Machine-learning estimates, not calculations

Compound; Space group; System; Functional; Result
hexagonal GaN; -; Ti on Ga's site next to interstitial C; estimated HSE06; binding energy (positive if they attract) (Ti_Ga(+1) + C_i(+1) → Ti_Ga–C_i(+2)) -0.19 eV
zinc-blende SiGe; F-43m; interstitial Na beside an extra, interstitial Cr atom, an ordered alloy; ML-predicted HSE06; binding energy for E_F pinned at the conduction band's bottom 0.34 eV
bulk 2H-WSe2; -; In at a site normally held by W immediately neighbouring the S_Se substitutional defect; ML-HSE06; binding energy (positive if they attract) (between neutral defects) 0.21 eV
rhombohedral LaAlO3; -; Hf on La's site next to Nb on La's site; ML-predicted HSE06; binding energy for Hf_La(0) + Nb_La(0) → Hf_La–Nb_La(0) 0.31 eV
wurtzite AlN; P63mc; Be on the Al site next to W replacing an Al atom; estimated HSE06; Fermi-level-dependent binding energy at the valence band's top 0.62 eV
zinc-blende GaAs; -; Al on Ga's site next to interstitial H; ML-HSE06; pair binding energy for a Fermi level at the valence band's top 0.08 eV
wurtzite BeO; -; nearest-neighbour pair of the Mg-on-Be substitution and the C_i defect; ML-predicted HSE06; binding energy (positive if they attract) (Mg_Be(0) + C_i(-1) → Mg_Be–C_i(-1)) 0.98 eV
α-Al2O3; -; B on Al's site next to interstitial N; surrogate HSE06; charge-conserving binding energy for B_Al(-2) + N_i(-1) → B_Al–N_i(-3) 0.9 eV
periclase (MgO); -; nearest-neighbour configuration of an extra K atom between lattice sites and a single Fe atom replacing Mg; surrogate HSE06; energy released by the reaction Fe_Mg(-1) + K_i(+1) → Fe_Mg–K_i(0) 0.74 eV
diamond-cubic Ge; -; complex of Sb at a Ge site and a K_i interstitial; ML-HSE06; binding energy (positive if they attract) (Fermi level at the valence band's top) -0.25 eV
4H-SiC; P63mc; substitutional As on the C site and S at a site normally held by C on neighbouring sites; estimated HSE06; binding energy in the neutral charge state -0.01 eV
ferroelectric orthorhombic HfO2; -; Fe_i interstitial beside P on the Hf site; surrogate HSE06; defect-pair binding energy for P_Hf(+1) + Fe_i(+4) → P_Hf–Fe_i(+5) 0.54 eV
HfSiO4; I41/amd; Be occupying one Si site adjacent to Al at a site normally held by Hf; surrogate HSE06; binding energy (positive if they attract) (Al_Hf(-1) + Be_Si(-1) → Al_Hf–Be_Si(-2)) 0.14 eV
diamond; -; O_C-C_i complex; ML-HSE06; binding energy with the Fermi level at the valence band's top 3.48 eV
In0.5Ga0.5As, with In and Ga in alternate (001) planes (the real alloy is mostly random); -; 1NN complex of Sn on the In sublattice with one Ag atom in place of a host In atom; ML-HSE06; binding energy (positive if they attract) (Fermi level at mid-gap) 0.44 eV
Hf0.5Zr0.5O2 in hafnia's polar orthorhombic form, with Hf and Zr in alternate (001) planes; -; F substituting for O with B on the Hf sublattice as its nearest neighbour; ML-estimated HSE06; defect-pair binding energy for B_Hf(-3) + F_O(+1) → B_Hf–F_O(-2) 1.18 eV